Values estimated by a neural network

cubic Cs2 I6 Li1 Sb1 (Fm-3m) was studied in ML-r2SCAN+rVV10, where its predicted minimum direct band gap equals 2.2 eV.
trigonal Ba4 Ca3 O9 (P321) was studied in ML-r2SCAN, where its predicted minimum direct band gap equals 2.9 eV.
CsCl-type potassium fluoride was studied in ML-HSE06, where its predicted minimum direct band gap equals 8.8 eV.
Within ML-HSE06, tetragonal Fe1 Ga2 Te4 (I-42m) is found to have a predicted minimum direct band gap of 1.3 eV.
Within ML-HSE06, tetragonal Al2 As4 Ga1 Tl1 (P-42_1m) is found to have a predicted minimum direct band gap of 1.3 eV.
monoclinic Ge1 Li2 Se4 Zr1 (P2/m) was studied in ML-HSE06, where its predicted minimum direct band gap equals 0.7 eV.
monoclinic Cd1 H1 Sb1 Sr1 (P2_1/c) was studied in ML-HSE06, where its predicted minimum direct band gap equals 1.5 eV.
orthorhombic Co2 Rb4 Se9 Sn3 (Fmmm) was studied in ML-PBEsol, where its predicted minimum direct band gap equals 0.8 eV.
cubic Ba2 O6 Sc1 V1 (Fm-3m) was studied in ML-HSE06, where its predicted minimum direct band gap equals 2.7 eV.
triclinic Mg2 Mn1 Mo3 O9 (P1) was studied in ML-r2SCAN+U, where its predicted minimum direct band gap equals 1.4 eV.
Within ML-HSE06, rhombohedral As2 Ba2 Mg2 Se1 (R-3m) is found to have a predicted minimum direct band gap of 2.2 eV.
Within ML-r2SCAN, monoclinic ordered RbHfMg2CuTe2.5Se2.5 (C2/c) is found to have a predicted minimum direct band gap of 1.0 eV.
cubic F6 K1 Mo1 Rb2 (Fm-3m) was studied in ML-GW (G0W0@r2SCAN), where its predicted minimum direct band gap equals 6.0 eV.
orthorhombic F16 Li3 Nb3 O4 Tl6 (Cmc2_1) was studied in ML-HSE06, where its predicted minimum direct band gap equals 4.6 eV.
Rb2MoSe4 (Pnma) was studied in ML-r2SCAN+rVV10, where its predicted minimum direct band gap equals 1.2 eV.
Within ML-HSE06, triclinic Al2 Mg1 O10 Pt3 (P-1) is found to have a predicted minimum direct band gap of 3.4 eV.
tetragonal Hg1 Mg3 Mn2 Sb6 Zn1 (I-4) was studied in ML-r2SCANh, where its predicted minimum direct band gap equals 1.0 eV.
Within ML-r2SCAN, monoclinic Al1 Na1 Se2 (C2/c) is found to have a predicted minimum direct band gap of 3.3 eV.
Within ML-r2SCAN, Sn(SO4)2 (R3) is found to have a predicted minimum direct band gap of 3.6 eV.
rhombohedral O2 Sc2 Te1 (R-3c) was studied in ML-HSE06, where its predicted minimum direct band gap equals 1.9 eV.
orthorhombic As4 Cs1 Mo2 N15 W2 (Pnma) was studied in ML-r2SCAN, where its predicted minimum direct band gap equals 1.5 eV.
Within ML-r2SCAN+U, trigonal Cl9 Rb1 W3 (P-3) is found to have a predicted minimum direct band gap of 1.7 eV.
rhombohedral Cl8 Mn3 Ni1 (R-3m) was studied in ML-r2SCAN+U+rVV10, where its predicted minimum direct band gap equals 2.9 eV.
Within ML-r2SCAN+rVV10, tetragonal Be1 F3 H4 Nb1 (I-4m2) is found to have a predicted minimum direct band gap of 2.0 eV.